Machine-learning estimates, not calculations

Crystal & System & Functional & Result \\
\hline
germanium & interstitial Cl in charge state -1 & ML-predicted r2SCAN & migration enthalpy 1.24 eV \\
litharge-type SnO & Ag on Sn's site next to N on O's site & ML-predicted HSE06 & binding energy (positive if they attract) (Ag_Sn(0) + N_O(-1) → Ag_Sn–N_O(-1)) 0.23 eV \\